Machine-learning estimates for possibly hypothetical materials (not simulated directly)

With ML-r2SCAN+rVV10, we obtain for K₂Ca₇Al₄Cu₈ (Pbcn, #60) a tensile modulus of 42.6 GPa.
With ML-r2SCAN+rVV10, we obtain for LiSi₃Te₂ (P3̄m1, #164) a tensile modulus of 62 GPa.
Calculations on Nb2CoPd5 (Amm2) with ML-DFT (r2SCAN) yield a tensile modulus of 222 GPa.
Calculations on Cu₂MnS₃ (Cmc2₁, #36) with ML-DFT (r2SCAN) yield a tensile modulus of 55 GPa.